compound  space group  system  functional  remark  result
C14H12N6S2  P-1  -  ML-DFT-HSE06  -  predicted band gap 3.3 eV
ZrO₂  P2₁/c  Zn substitutional on Zr  ML-PBE0  further charges may be stable  transition level above valence band (0/-1) 1.2 eV